Machine-learning estimates, not calculations

wurtzite GaN (P63mc), C occupying one N site adjacent to a single Fe interstitial | ML-predicted HSE06 (remark: shallow levels aren't counted) | E(+1/0) − E_VBM 1.86 eV
C (Fd-3m), nearest-neighbour pair of a single Cl atom replacing C and As substituting for C | ML-estimated HSE06 | neutral complex dissociation energy 3.54 eV
germanium, nearest-neighbour configuration of the Cl-on-Ge substitution and the Al-on-Ge substitution | estimated HSE06 | complex binding energy for total charge +1 1.35 eV
c-BN, La-on-B substitution directly beside substitutional Li on the B site | surrogate HSE06 | fixed-charge binding energy (q = +1) 2.38 eV
bixbyite In2O3, Be on In's site next to interstitial Na | ML-predicted HSE06 | energy lowering upon pairing, Be_In(-1) + Na_i(+1) → Be_In–Na_i(0) 0.95 eV
HfO2 (P21/c), migration of interstitial Ru, monoclinic, charge +2 | surrogate r2SCAN | diffusion barrier 3.62 eV
TiSi2 (Fddd), Ru on Si moving with a neighbouring V_Si, C54 | ML-predicted r2SCAN | kinetic barrier to long-range diffusion 1.6 eV
beta-Ga2O3 (C2/m), complex of substitutional Fe on the Ga sublattice and a Si atom occupying a Ga site | ML-estimated HSE06 (remark: shallow levels aren't counted) | thermodynamic charge transition level (+1/0) from the valence band 3.34 eV
zinc-blende SiGe, Ag on Ge's site next to S on Si's site, an ordered alloy | surrogate HSE06 | Fermi-level-dependent binding energy at mid-gap 1.85 eV
4H-SiC, complex of an Al_C substitution and O on the C site | ML-predicted HSE06 | energy released by the reaction Al_C(-1) + O_C(+1) → Al_C–O_C(0) 1.26 eV
HfZrO4 (Pc), V_Zr-Li_i pair, an ordered alloy | surrogate HSE06 | binding energy (positive if they attract) (between neutral defects) 5.66 eV
ZrO2, Se_O–V_O complex, q = 0, monoclinic | ML-estimated r2SCAN | migration barrier 2.98 eV